Surrogate-model predictions for materials that may not exist (not simulated directly).

At the ML-r²SCAN+rVV10 level, Rb2NaScBr6 in Cmce shows an electron DOS effective mass of 8.8 m_0.
At the ML-r²SCAN+rVV10 level, K8Rb3TbBi2As2Se7 in P21/c shows an electron DOS effective mass of 1.94 m_0.